# ML estimates for known or invented materials (not first-principles results)

Ta2AlC on N-terminated diamond(001); ML-r²SCAN with HSE06 band edges (remark: this method failed a lab check); electron barrier: 3.40 eV
Hf₂Cu on InAs(001); ML-r²SCAN with HSE06 band edges (remark: this method failed a lab check); electron barrier: -0.47 eV
LaSi on diamond(001); ML-r²SCAN with HSE06 band edges (remark: this method failed a lab check); electron barrier: 4.21 eV
Mg₂Au on GaN(0001); ML-r²SCAN with HSE06 band edges (remark: this method failed a lab check); electron barrier: 1.13 eV